Neural-network predictions for materials that may not exist (not simulated directly):

crystal & space group & system & functional & remark & ΔHf (EF = E_VBM + Eg/2) [eV] \\
\hline
LiSbZn & P63mc & Zn_Sb center, in the growth regime where the defect forms most readily & ML-r2SCAN+rVV10 with HSE06 band edges & further charges may be stable & 1.37 \\